# Estimates from a network trained on simulations for materials that may not exist (not first-principles results)

Q: What does ML-r2SCAN+rVV10 with HSE06 band edges give for the InSe (0001) (P-6m2)/OsAl2 (101) interface?
A: The Ev(InSe) - Ev(OsAl2) is -0.68 eV.

Task: estimate the ML-r²SCAN result for the (100) facet of NiFeTi2 in Fm-3m, #225.
Answer: E_surf 2.45 J m-2

Task: estimate the ML-HSE06 + spin-orbit coupling result for In0.3125Al0.625Ga0.0625Sb/InSb on InAs(001) (remark: this method failed a lab check).
Answer: Ev(In0.3125Al0.625Ga0.0625Sb) - Ev(InSb) -0.45 eV

Q: What does ML-HSE06 + spin-orbit coupling give for the junction between In0.625Al0.375As0.75P0.25 and Al0.75Ga0.25As0.5Sb0.5 on InP(110) (remark: this method failed a lab check)?
A: The Ec(Al0.75Ga0.25As0.5Sb0.5) - Ec(In0.625Al0.375As0.75P0.25) is 0.51 eV.

Task: estimate the ML model of a dielectric-dependent hybrid + spin-orbit coupling result for the junction between NaTaO3 and KNbO3 on SrHf0.25Ti0.75O3(001) (remark: this method failed a lab check).
Answer: Ec(KNbO3) - Ec(NaTaO3) -1.06 eV

Q: What does ML-r²SCAN give for the (112) facet of Np2PdKS4 in Cmcm, #63?
A: The E_surf is 0.57 J m-2.

Task: estimate the ML model of the study of a defect (r2SCAN, against HSE06's band edges) result for interstitial H in Ge3Ir2S3 in R-3 (remark: further charges may be stable).
Answer: defect formation energy at mid-gap under the most favorable growth conditions 1.45 eV

Task: estimate the ML-r²SCAN result for a-Ga–Mg–O (35.7 at.% Ga, 5.3 at.% Mg and 58.9 at.% O) (remark: a learned potential made the glass).
Answer: formation energy per atom -2.31 eV/atom

Q: What does ML-HSE give for V3N2Cl11 in Pca21, #29?
A: The predicted electronic band gap is 2.67 eV.

Task: estimate the ML-r²SCAN result for the (130) facet of Zr4TbN6 in Cmcm, #63.
Answer: work function Φ 2.21 eV

Q: What does ML-r2SCAN+rVV10 give for ordered HgTe0.8S0.2 in R-3m, #166 (remark: without LO-TO splitting)?
A: The maximum zone-center phonon frequency (no LO-TO splitting) is 207 1/cm.

Task: estimate the ML-r²SCAN result for Bi3Ga on amorphous HfSiO4 with 7 O/nm² between them (remark: a learned potential made the glass; this method failed a lab check).
Answer: effective metal work function 4.99 eV

Task: estimate the ML-r²SCAN result for the magnesium–niobium anti-site defect pair in NbMg2N3 in C2/m, #12 (charge: 0).
Answer: formation energy of a pair of neighbouring anti-site defects 0.70 eV

Task: estimate the ML-r2SCAN+rVV10 result for amorphous Mo69Si31 oxide (remark: a learned potential made the glass).
Answer: formation energy per atom -2.43 eV/atom

Task: estimate the ML-r2SCAN, from the Fermi surface result for Fe4Sc3Zr3Si8 in C2/m, #12.
Answer: directionally averaged Drude plasma energy 1.58 eV

Q: What does ML-HSE give for K3LiAl2Pb2O9 in Pc?
A: The predicted electronic band gap is 3.08 eV.

Task: estimate the ML-r²SCAN result for GaAl2Mn7HfGe6 in Pnma, #62.
Answer: electrical resistivity at 300 K 89 uOhm cm

Q: What does ML-HSE give for Al2CuSiBS7 in P31, #144?
A: The predicted electronic band gap is 2.98 eV.

Task: estimate the ML model of a dielectric-dependent hybrid + spin-orbit coupling result for NaTaO3/SrSnO3 on LaGaO3(001) (remark: this method failed a lab check).
Answer: Ev(NaTaO3) - Ev(SrSnO3) 0.31 eV

Q: What does ML-r2SCAN+rVV10 give for Li2BiPuSe4 in P2/m?
A: The average electron effective mass is 10.7 m_e.

Q: What does ML-r2SCAN with HSE06 band edges give for Pt3In on diamond(110) (remark: this method failed a lab check)?
A: The Ec − EF at the interface is 4.10 eV.

Task: estimate the ML-r²SCAN result for the (102) facet of BaCs2I4 in I-42d, #122.
Answer: ionization energy 5.64 eV

Q: What does ML-r2SCAN+rVV10 give for Cu2MgSiS4 (010) covered by BaTe (100) (remark: this method failed a lab check)?
A: The ideal work of separation (W_sep) is 0.46 J m-2.

Task: estimate the ML-r2SCAN+rVV10 result for amorphous S9Te91 (remark: a learned potential made the glass).
Answer: volumetric mass density 5.56 g/cc

Task: estimate the ML-r²SCAN result for an Al3Mo/a-SiO2 gate stack (remark: a learned potential made the glass).
Answer: unrelaxed Wad 0.62 J m-2

Q: What does ML-r2SCAN+rVV10 give for C6H14AgBrN2O4 in P21/m, #11?
A: The average electron effective mass is 1.80 m_e.

Q: What does ML-r2SCAN+rVV10 give for the (0001) facet of W4In6Se17 in P312, #149?
A: The E_surf is 0.13 J m-2.

Task: estimate the ML-r²SCAN result for Bi2CaF8 in I4/mmm, #139.
Answer: εs 22.5

Q: What does ML-r2SCAN+rVV10 with HSE06 band edges give for Fm-3m BaF2(111) on F-43m SiC(110), fit 3?
A: The Ev(BaF2) - Ev(SiC) is -4.92 eV.

Task: estimate the ML-r2SCAN+rVV10 result for bilayer CrAgAs2Se6 (remark: this method failed a lab check).
Answer: work of adhesion (Wad) 0.298 J m-2

Q: What does ML-r²SCAN give for the (101) surface of LiAgMgZn3Al2O8 in P1?
A: The E_surf is 1.12 J m-2.

Q: What does ML-r2SCAN+rVV10 give for InS in P-6m2?
A: The isotope-pure κph at T = 300 K, averaged over directions (BTE, r2SCAN) is 12.0 W m⁻¹ K⁻¹.